Learned estimates of DFT results for known or invented materials (not calculations):

V3B2/InGaAs2(110) interface by ML-r2SCAN → specific interfacial energy 1.5 J m⁻²